tetragonal Ca-Au-Al compound CaAu4Al3 (P4/mmm) was studied in ML-r²SCAN, where its L* (CIELAB colour) equals 89.8.
Within ML-r²SCAN, monoclinic Mg8P2Si (C2/m) is found to have a L* (CIELAB colour) of 78.2.
Ca2RuIr3Si4 (P-4m2) was studied in ML-r²SCAN, where its L* (CIELAB colour) equals 78.2.
tetragonal Pd-Ir compound Pd4Ir5 (I4/mmm) was studied in ML-r²SCAN, where its L* (CIELAB colour) equals 90.7.
Within ML-r2SCAN+rVV10, rhombohedral Y-Cu-Al compound Y2CuAl (R3m) is found to have a L* (CIELAB colour) of 77.3.
YTi2Al24Ga10Ru2 (Pmn21) was studied in ML-r²SCAN, where its L* (CIELAB colour) equals 84.7.
Within ML-r²SCAN, monoclinic Ca-Pt-Ag compound Ca3PtAg3 (C2/m) is found to have a L* (CIELAB colour) of 79.9.
hexagonal Ca-Cu-Zn compound Ca2Cu3Zn6 (P-62m) was studied in ML-r²SCAN, where its L* (CIELAB colour) equals 90.8.
Within ML-r²SCAN, Sr2AsP6 (P-3m1) is found to have a L* (CIELAB colour) of 65.3.
Within ML-r²SCAN, orthorhombic Pd-Zr-Fe compound Pd2ZrFe3 (Amm2) is found to have a L* (CIELAB colour) of 79.7.
tetragonal Nd-Ho-Ga-Ni compound Nd2HoGa12Ni3 (P-4m2) was studied in ML-r²SCAN, where its L* (CIELAB colour) equals 81.7.
Within ML-r²SCAN, tetragonal Er-Zr-In-Au compound ErZrInAu (P4mm) is found to have a L* (CIELAB colour) of 76.0.
Within ML-r²SCAN, orthorhombic La4Y6Ga15CoP8 (Ima2) is found to have a L* (CIELAB colour) of 75.3.
Within ML-r²SCAN, rhombohedral Ir-Ga compound Ir3Ga2 (R3m) is found to have a L* (CIELAB colour) of 81.0.
Zr3Zn2N (P4132) was studied in ML-r²SCAN, where its L* (CIELAB colour) equals 76.7.
Y5IrNi4 (P4/mmm) was studied in ML-r²SCAN, where its L* (CIELAB colour) equals 70.2.
orthorhombic Ca-Ni-Zn compound Ca3Ni2Zn9 (Immm) was studied in ML-r²SCAN, where its L* (CIELAB colour) equals 84.1.
orthorhombic scandium aluminum copper silicide Sc14Al21Cu3Si (Fdd2) was studied in ML-r²SCAN, where its L* (CIELAB colour) equals 78.9.
Within ML-r²SCAN, tetragonal V-Mo-Rh compound VMoRh6 (P4/mmm) is found to have a L* (CIELAB colour) of 88.6.
Within ML-r²SCAN, tetragonal Nb-Pt-Ag compound Nb2PtAg (P4/mmm) is found to have a L* (CIELAB colour) of 81.0.
Within ML-r²SCAN, La2Mn3PdP4 (Cmmm) is found to have a L* (CIELAB colour) of 72.3.
tetragonal Ta-Pd-W compound TaPdW6 (P4/mmm) was studied in ML-r²SCAN, where its L* (CIELAB colour) equals 80.7.
hexagonal RhB4Ga (P-6m2) was studied in ML-r²SCAN, where its L* (CIELAB colour) equals 70.5.
tetragonal Al2Si4Ni6Ir (P4/mmm) was studied in ML-r²SCAN, where its L* (CIELAB colour) equals 76.0.
hexagonal Sc-Mg-Cu compound ScMg2Cu9 (P6_3/mmc) was studied in ML-r²SCAN, where its L* (CIELAB colour) equals 85.2.
Within ML-r²SCAN, hexagonal Mg-Zn-Ag-In compound Mg3Zn2AgIn3 (P-62m) is found to have a L* (CIELAB colour) of 92.0.
tetragonal Ca-Al-Bi compound CaAlBi2 (I4/mmm) was studied in ML-r²SCAN, where its L* (CIELAB colour) equals 78.0.
orthorhombic niobium lead phosphide Nb3PbP (Cmcm) was studied in ML-r²SCAN, where its L* (CIELAB colour) equals 77.2.
triclinic Sr2CaZn2Ge4Pt2 (P-1) was studied in ML-r²SCAN, where its L* (CIELAB colour) equals 72.5.
Y8Ir3PdTe4 (P63/mmc) was studied in ML-r2SCAN+rVV10, where its L* (CIELAB colour) equals 65.3.
MgAu4 (I4/m) was studied in ML-r²SCAN, where its L* (CIELAB colour) equals 86.6.
Within ML-r²SCAN, Ta7As2P2Pd (P4332) is found to have a L* (CIELAB colour) of 78.5.